# Learned estimates of DFT results for materials that may not exist

ML-r2SCAN with spin–orbit coupling run on BaRb4Si2O7 (space group P-1) finished: valence-band spin-splitting strength α_v = 0.000 eV Å
ML-r2SCAN with spin–orbit coupling run on SnGa2SrO6 (space group P-1) finished: valence-band spin-splitting strength α_v = 0.000 eV Å